Estimated by a model fitted to DFT

[ML-DFT-HSE06] beta-Ga2O3 [No. 12], Ge_Ga–Ga_i (remark: shallow levels aren't counted): transition level above valence band (+4/+2) = 3.11 eV
[surrogate DFT-HSE06] rhombohedral LaAlO3 [R-3c], Re on La's site next to Sr on Al's site (remark: shallow levels aren't counted): transition level above valence band (+5/+3) = 0.04 eV
[ML-predicted DFT-HSE06] monoclinic HfO2 [P21/c], Y on Hf's site next to interstitial Li (remark: shallow levels aren't counted): transition level above valence band (0/-1) = 5.58 eV
[ML-estimated DFT-HSE06] C-type Sc2O3, Cd_Sc–V_O (remark: shallow levels aren't counted): transition level above valence band (+2/+1) = 0.48 eV
[ML-estimated DFT-HSE06] cubic Y2O3, W_Y–Zr_Y (remark: shallow levels aren't counted): transition level above valence band (-1/-2) = 5.36 eV
[estimated DFT-HSE06] CaF2 [Fm-3m], Si on Ca's site next to Y on Ca's site (remark: shallow levels aren't counted): transition level above valence band (-1/-3) = 8.99 eV
[ML-predicted DFT-HSE06] rutile GeO2, Ca_Ge–Ga_O (remark: shallow levels aren't counted): transition level above valence band (+4/+3) = 0.38 eV
[ML-estimated DFT-HSE06] diamond cubic Si [Fd-3m], O on Si's site next to interstitial O (remark: shallow levels aren't counted): transition level above valence band (+2/+1) = 0.16 eV
[surrogate DFT-HSE06] 4H-SiC [No. 186], P_C–Zn_Si (remark: shallow levels aren't counted): transition level above valence band (+1/0) = 0.09 eV
[ML-estimated DFT-HSE06] baddeleyite (ZrO2), B_Zr–Hf_Zr (remark: shallow levels aren't counted): transition level above valence band (+2/+1) = 0.45 eV
[ML-estimated DFT-HSE06] ZnO, C_O–Be_i (remark: shallow levels aren't counted): transition level above valence band (+4/+2) = 0.06 eV
[surrogate DFT-HSE06] alpha-quartz SiO2 [P3221], Ag on Si's site next to Hf on Si's site (remark: shallow levels aren't counted): transition level above valence band (-1/-2) = 3.66 eV